formula & space group & case & method & ionization potential [eV] \\
\hline
C3H6N14O2 & P-1 & (011) surface, from the bulk band edges & ML-DFT-r2SCAN & 6.9 \\